Estimates for ideal, clean interfaces

Pnma TiSi(001) on top of P6̄2m Pd₂Si(0001) was studied in ML-predicted r²SCAN+rVV10, where its work of separation equals 3.06 J/m². Within ML-predicted r²SCAN+rVV10, CuPd(110) on CaSnO3(001) (orthorhombic perovskite structure) (remark: this method failed a lab check: a work of adhesion's change between two substrates) is found to have a work of separation of 1.5 J/m².